Wherever a method is named below, the value is a machine-learned estimate of what it would give, not a calculation or measurement. Some random noise has been added.

When the Hf3Si2/Si(001) heterointerface hosting a single Na interstitial (remark: an idealized interface) is treated with ML-estimated r2SCAN, the segregation energy (final minus initial energy as the dopant leaves the semiconductor interior for the best interface site) is -1.11 eV.
If ML-estimated r2SCAN is used for interstitial Na at the interface of Si(001) with an overlayer of TaAl3 (relaxed from COD 4312726) (remark: an idealized interface), the resulting bulk-to-interface transfer energy (dopant energy at the best interface site minus that in the semiconductor) is -0.2 eV.
With ML-estimated r2SCAN, the interface segregation energy (referenced to the dopant inside the semiconductor, negative if the best interface site attracts it) for Sc at an interstitial site at an interface site in the GdSi2/Si(110) stack (remark: an idealized interface) is -2.74 eV.
What does ML-estimated r2SCAN give for the dopant segregation energy (best interface site relative to the semiconductor interior, negative if the interface is preferred) of Fe at an interstitial site at the interface between WGe2 (MoSi2 type) and Ge(111) (remark: an idealized interface)? -1.9 eV.
For the Hf_i defect at the interface that Ge(110) forms with PtSi (remark: an idealized interface), we find the ML-estimated r2SCAN best-site segregation energy to be -2.64 eV.
For interstitial Mo at the boundary between SiGe(110) and a film of Ti5Ge3 (Mn5Si3 type) (remark: an idealized interface), the segregation energy (energy change on moving the dopant from inside the semiconductor to its most stable interface site) expected from ML-estimated r2SCAN is -1.9 eV.
The short answer is that the ML-estimated r2SCAN energy of segregation (dopant at the optimal interface site minus dopant in the semiconductor) for B at a site normally held by Si located at the Si(111)/CoSi2 boundary (remark: an idealized interface) is 0.4 eV.
For the best-site segregation energy (interface minus semiconductor interior) for the Cr/SiGe(001) heterointerface hosting Te on a host lattice site (remark: an idealized interface), the ML-estimated r2SCAN value is -1.7 eV.
As for a single N atom replacing Si sitting between the La3In film and the Si(001) surface (remark: an idealized interface), the segregation energy (negative when the best interface site is more stable than a site inside the semiconductor) with ML-estimated r2SCAN comes out at -3.19 eV.
Next is the Nb/Si(001) heterointerface hosting a single Li interstitial (remark: an idealized interface), where ML-estimated r2SCAN puts the interface segregation energy (referenced to the dopant inside the semiconductor, negative if the best interface site attracts it) at -0.36 eV.
ML-estimated r2SCAN predicts the dopant segregation energy (best interface site relative to the semiconductor interior, negative if the interface is preferred) for Si on the Ge sublattice at the plane of contact between Zr3Si2 and Ge(111) (remark: an idealized interface) to be -0.1 eV.
For a single Te atom replacing Ge at the plane of contact between amorphous PrYO3 and Ge(001) (remark: an idealized interface; a learned potential made the glass), we find the ML-estimated r2SCAN interface segregation energy (referenced to the dopant inside the semiconductor, negative if the best interface site attracts it) to be about -3.6 eV.
Entry for the Hf_i defect at an interface site in the Pd2Ge/Si(111) stack (remark: an idealized interface): ML-estimated r2SCAN dopant segregation energy (positive if the dopant prefers the semiconductor interior to every interface site) = -2.0 eV.
The ML-estimated r2SCAN result for the interface segregation energy (lowest-energy interface site minus semiconductor bulk site) of an interface between TiSi and Ge(110) containing a substitutional Al atom (remark: an idealized interface) is about -0.5 eV.
If ML-estimated r2SCAN is used for the P_Si substitutional defect located at the Si(001)/amorphous Si0.7Ge0.3O2 boundary (remark: an idealized interface; a learned potential made the glass), the resulting dopant segregation energy is about -0.46 eV.
